About these data: all values are estimated by a machine-learned model of the named method and are neither calculated nor measured. Some random noise has been added.

Our ML-predicted r2SCAN+rVV10 estimate of the work of separation for a film of CuZn(110) on rock salt-type MgO(110) with Cl at 2.7 atoms per nm² at the interface (remark: this method failed a lab check: a work of adhesion's change between two substrates) is 1.32 J/m2.
The ML-predicted HSE06 data give the neutral-state binding energy for the H_Si substitutional defect in the first coordination shell of the Li interstitial in SiGe (F-43m) as about 1.9 eV.
In the case of the Sb_Si substitutional defect at the boundary between SiGe3(001) and a film of amorphous Y0.9Hf0.1O1.55 (remark: an idealized interface; a learned potential made the glass), the segregation energy (dopant energy at the best interface site minus that inside the semiconductor) from ML-predicted r2SCAN is about -0.48 eV.
Within the ML-predicted HSE06 approximation, the binding energy (cost of moving the two defects far apart, all species neutral) for the nearest-neighbour pair of the Cr interstitial and an extra Pd atom between lattice sites in MoS2 (P63/mmc) takes the value about 1.14 eV.
Note that the ML-predicted r2SCAN+rVV10 relaxed work of separation (impurity left on the energetically preferred surface) for the Re(0001)/CrB-type VB(111) junction incorporating H at an areal density of 10.5 nm^-2 (remark: this method has passed no lab check, and failed one on pairs that react) is 3.66 J/m².
Question: For the Tl(0001)-on-PtCoO2(11-20) (delafossite structure) interface carrying N at 8.1 atoms per nm² (remark: not checked against measurements), what is the work of separation (relaxed, with the impurity staying on whichever surface gives the lower energy) in ML-predicted r2SCAN? Answer: about 0.07 J/m2.
For a single In atom replacing Si placed at the NiSi2-on-SiGe(001) interface (remark: an idealized interface), we find the ML-predicted r2SCAN interfacial dopant segregation energy to be about -0.8 eV.
We consider W(110) on rock salt-type TiC(110) with 6.9 atoms/nm² of F where the two meet (remark: this method has passed no lab check, and failed one on pairs that react), for which the ML-predicted r2SCAN+rVV10 relaxed work of separation (cost per unit area of detaching the film, with the impurity on the more favourable face) is 1.4 J/m².
We report the ML-predicted HSE06 defect-defect binding energy for Mn substituting for Si and an extra Al atom between lattice sites side by side in Si (Fd-3m) (remark: all defects neutral) as 2.6 eV.
Within ML-predicted HSE06, the interstitial binding energy (relative to the existing neutral cluster and a distant neutral interstitial, positive if bound) for germanium containing one Nb atom in an interstitial position attached to the vacancy-dopant cluster In2V comes to about 1.9 eV.
For the 1NN complex of the H interstitial with substitutional Cl on the O site in Y2O3, the pair stabilization energy (energy saved by combining two neutral defects into a neutral complex) at the ML-predicted HSE06 level of theory is 0.27 eV.
For a system consisting of a substitutional B atom at the interface between Sc and Ge(110) (remark: an idealized interface), the ML-predicted r2SCAN bulk-to-interface segregation energy is about -0.36 eV.
The ML-predicted r2SCAN data give the segregation energy for the AuCu (relaxed from COD 9004223)/Ge(001) heterointerface hosting substitutional Zn (remark: an idealized interface) as -0.7 eV.
The binding energy for interstitial Na adjacent to the F_As substitutional defect in GaAs (F-43m) (remark: all defects neutral), according to ML-predicted HSE06, is 1.3 eV.
